Machine-learning estimates, not calculations

{"formula": "β-Ga2O3", "sg": "C2/m", "case": "nearest-neighbour pair of the Cu-on-Ga substitution and substitutional Zr on the Ga site", "xc": "ML-HSE06", "remark": "shallow levels aren't counted", "0/-1 thermodynamic level (from VBM) [eV]": 2.38}
{"formula": "corundum (Al2O3)", "case": "substitutional Sc on the Al sublattice paired with Zr substituting for Al", "xc": "ML-HSE06", "binding energy for Sc_Al(-1) + Zr_Al(-1) → Sc_Al–Zr_Al(-2) [eV]": 1.4}
{"formula": "ZrO2", "sg": "P21/c", "case": "Cr migration by the interstitial mechanism, monoclinic, charge +2", "xc": "surrogate r2SCAN", "migration barrier [eV]": 2.61}
{"formula": "4H-SiC", "case": "complex of Ga substituting for Si and a Co_i interstitial", "xc": "ML-HSE06", "remark": "shallow levels aren't counted", "energy of the +1/0 transition below the conduction band bottom [eV]": 1.95}